Properties predicted by machine learning for real and hypothetical materials (not first-principles results).

Task: estimate the ML-r2SCAN+rVV10 result for CaBi2O4 (2L) (remark: this method failed a lab check).
Answer: interlayer separation energy 0.364 J/m²

Q: What does ML-r²SCAN give for Sc4P2Se (space group R-3m)?
A: The shear modulus of elasticity is 48.8 GPa.

Task: estimate the ML-r2SCAN+rVV10 result for the Ni(001)–B-terminated NbB2(0001) (aluminium diboride type) interface (remark: this method failed a lab check).
Answer: work of separation (WoS) 4.88 J/m²

Task: estimate the ML-r²SCAN result for Zr0.75Si0.25O2 glass (remark: a learned potential made the glass).
Answer: DC dielectric constant 17.3

Q: What does ML-HSE06 with spin–orbit coupling give for the interface of In0.6875Ga0.3125As0.1875Sb0.8125 with GaSb on GaSb(001) (remark: this method failed a lab check)?
A: The ΔE_v (In0.6875Ga0.3125As0.1875Sb0.8125 relative to GaSb) is 0.08 eV.

Q: What does ML-r2SCAN+rVV10 with HSE06 band edges give for Ti(10-11)/1L-GaTe (remark: this method failed a lab check)?
A: The electron barrier height is 0.97 eV.

Task: estimate the ML-r²SCAN result for Mg3ZrSc6Ir3Pd5 (space group Cmmm).
Answer: ħω_p 3.72 eV

Q: What does ML-r2SCAN+rVV10 with HSE06 band edges give for N on Sb's site in Ga4Sb3As (space group P-43m) (in the growth that favours it most) (remark: further charges may be stable)?
A: The midgap formation energy is 2.05 eV.